| compound | symmetry | theory | result |
|---|---|---|---|
| Ti2Au2Mg3 | Cmmm | ML-r2SCAN | interband contribution to ε2 at 0.75 eV 58 |
| Na3B3Te2O12 | R3 | ML-r2SCAN + spin-orbit coupling | conduction-band spin-splitting coefficient α 0.0559 eV Å |